Estimates for ideal, clean interfaces

Q: What does estimated r²SCAN+rVV10 give for Cu2CdGeTe4(001) deposited on CuInTe2(001)?
A: The work of separation W_sep is 0.65 J/m2.

Task: estimate the estimated r²SCAN+rVV10 result for YbHg(111) deposited on LaRh2(111).
Answer: work of separation W_sep 2.47 J/m2

Q: What does estimated r²SCAN+rVV10 give for rhombohedral GeTe(11-20) deposited on PtS2(0001)?
A: The work of separation W_sep is 0.31 J/m2.

Q: What does estimated r²SCAN+rVV10 give for Ir(001) on Si-ended Mo5Si3(110) (W5Si3 structure) (remark: this method has passed no lab check, and failed one on pairs that react)?
A: The work of separation W_sep is 4.83 J/m2.

Task: estimate the estimated r²SCAN+rVV10 result for R-3m PdCoO2(01-12) on Imm2 Cu2SnTe3(010).
Answer: work of separation W_sep 1.06 J/m2

Task: estimate the estimated r²SCAN+rVV10 result for P63/mmc Re(10-10) on P312 SrGeTeO6(11-20) (remark: this method failed a lab check: work of separation).
Answer: work of separation W_sep 3.06 J/m2

Q: What does estimated r²SCAN+rVV10 give for TaB2(0001) deposited on NdCd(110)?
A: The work of separation W_sep is 3.36 J/m2.

Q: What does estimated r²SCAN+rVV10 give for YB12(110) deposited on NdSb(100)?
A: The work of separation W_sep is 1.91 J/m2.

Q: What does estimated r²SCAN+rVV10 give for CaBr2(110) deposited on HoNiSb(110)?
A: The work of separation W_sep is 0.62 J/m2.

Q: What does estimated r²SCAN+rVV10 give for HfB2(0001) deposited on KTbS2(0001) (remark: this method failed a lab check: work of separation)?
A: The work of separation W_sep is 0.7 J/m2.

Q: What does estimated r²SCAN+rVV10 give for LaCuO2(11-20) deposited on Th2N2Te(101)?
A: The work of separation W_sep is 0.97 J/m2.

Task: estimate the estimated r²SCAN+rVV10 result for SrHg(111) deposited on Pd3Sn(111).
Answer: work of separation W_sep 2.11 J/m2

Task: estimate the estimated r²SCAN+rVV10 result for DyH2(110) deposited on MgNb2O6(100) (remark: this method failed a lab check: work of separation).
Answer: work of separation W_sep 1.62 J/m2

Task: estimate the estimated r²SCAN+rVV10 result for CaTi2O4(010) deposited on Ru(10-10).
Answer: work of separation W_sep 2.9 J/m2

Q: What does estimated r²SCAN+rVV10 give for K(110) on a Ta3N5(110) substrate (remark: this method failed its lab check)?
A: The work of separation W_sep is 1.02 J/m2.

Q: What does estimated r²SCAN+rVV10 give for LiC(101) deposited on AgScSe2(10-10)?
A: The work of separation W_sep is 0.4 J/m2.